According to ML-HSE06, a (10-1)-oriented surface of monoclinic strontium hafnium titanium nitride Sr3HfTi2N6 [C2/m, monoclinic] (from the bulk band edges) has an ionization potential of 3.14 eV.
According to ML-r²SCAN+rVV10, a (021)-oriented surface of monoclinic Rb7CsSb7P [Cm, monoclinic] (from the bulk band edges) has an ionization potential of 2.62 eV.
At the ML-HSE06 level, a (001)-oriented surface of orthorhombic strontium gadolinium beryllium oxide SrGd2BeO5 [Pnma, orthorhombic] (from the bulk band edges) shows an ionization potential of 5.40 eV.
According to ML-r2SCAN, the (010) surface of Sn7SiO16 [Cmcm] (from the bulk band edges) has an ionization potential of 8.15 eV.
At the ML-r2SCAN level, a (302)-oriented surface of monoclinic FrH2PO3 [P21/c, monoclinic] (from the bulk band edges) shows an ionization potential of 6.70 eV.
At the ML-HSE06 level, a (100)-oriented surface of monoclinic Zn2TaAs2PO12 [P2/m, monoclinic] (from the bulk band edges) shows an ionization potential of 8.84 eV.
According to ML-r2SCAN, a (101)-oriented surface of orthorhombic potassium lanthanum fluoride KLaF4 [Pnma, orthorhombic] (from the bulk band edges) has an ionization potential of 7.94 eV.
According to ML-HSE06, a (101)-oriented surface of tetragonal cesium lead germanide Cs2PbGe [I41/a, tetragonal] (from the bulk band edges) has an ionization potential of 2.24 eV.
According to ML-HSE06, a (103)-oriented surface of tetragonal MgLi8Ba7P8O32 [I-4, tetragonal] (from the bulk band edges) has an ionization potential of 6.52 eV.
According to ML-HSE06, a (11-20)-oriented surface of hexagonal RbGe3TaO9 [P-6c2, hexagonal] (from the bulk band edges) has an ionization potential of 9.16 eV.
At the ML-r2SCAN level, a (0001)-oriented surface of rhombohedral magnesium titanium oxide MgTiO3 [R-3, rhombohedral] (from the bulk band edges) shows an ionization potential of 5.96 eV.
According to ML-HSE06, a (001)-oriented surface of orthorhombic strontium lutetium niobium oxide Sr4LuNbO8 [Cmmm, orthorhombic] (from the bulk band edges) has an ionization potential of 5.26 eV.
According to ML-HSE06, a (001)-oriented surface of triclinic CoP2Se2O4F12 [P-1, triclinic] (from the bulk band edges) has an ionization potential of 8.69 eV.
According to ML-HSE06, the (012) surface of Rb2PdWS4 [Fddd] (from the bulk band edges) has an ionization potential of 4.65 eV.
According to ML-r2SCAN, a (301)-oriented surface of tetragonal rubidium strontium osmium oxide Rb2SrOs2O7 [I4/mmm, tetragonal] (from the bulk band edges) has an ionization potential of 4.25 eV.
At the ML-HSE06 level, the (121) surface of YAlO3 [Pnma] (from the bulk band edges) shows an ionization potential of 8.16 eV.
According to ML-r2SCAN, a (011)-oriented surface of orthorhombic Ba2SiO4 [Pnma, orthorhombic] (from the bulk band edges) has an ionization potential of 4.72 eV.
According to ML-r2SCAN, the (01-12) surface of KNdSe2 [R-3m] (from the bulk band edges) (remark: 4f levels left out) has an ionization potential of 5.02 eV.
According to ML-HSE06, a (40-1)-oriented surface of monoclinic Ni2P2O7 [C2/m, monoclinic] (from the bulk band edges) has an ionization potential of 9.52 eV.
At the ML-r2SCAN level, a (11-1)-oriented surface of monoclinic indium chloride InCl2 [C2/c, monoclinic] (from the bulk band edges) shows an ionization potential of 6.47 eV.
According to ML-r2SCAN, a (110)-oriented surface of orthorhombic Nd2NBr3 [Pbcn, orthorhombic] (from the bulk band edges) (remark: 4f levels left out) has an ionization potential of 6.38 eV.
At the ML-r²SCAN+U level, a (100)-oriented surface of monoclinic strontium hafnium vanadium oxide Sr3Hf2VO9 [C2/m, monoclinic] (from the bulk band edges) shows an ionization potential of 4.90 eV.
According to ML-r²SCAN+rVV10, a (010)-oriented surface of monoclinic magnesium zinc sulfide Mg2ZnS3 [Cc, monoclinic] (from the bulk band edges) has an ionization potential of 6.66 eV.
According to ML-r2SCAN, the (105) surface of Ca4MnSe5 [Immm] (from the bulk band edges) has an ionization potential of 4.57 eV.